Crystal & Functional & Remark & Energy of formation from the elements [eV atom⁻¹] \\
\hline
amorphous Si–La–Sc–O (21.7 at.% Si, 11.4 at.% La, 2.5 at.% Sc and 64.3 at.% O) & ML-r2SCAN+rVV10 & a learned potential made the glass & -3.32 \\
amorphous FeHfB (atomic ratio Fe:Hf:B = 58:11:31) & ML-DFT (r2SCAN) & a learned potential made the glass & -0.10 \\
amorphous Hf–Ta–Si–O (14.3 at.% Hf, 9.5 at.% Ta, 7.9 at.% Si and 68.3 at.% O) & ML-r2SCAN+rVV10 & a learned potential made the glass & -3.29 \\
amorphous Zn–Si–W–O (30.3 at.% Zn, 7.6 at.% Si, 4.2 at.% W and 58 at.% O) & ML-r2SCAN+rVV10 & a learned potential made the glass & -2.00 \\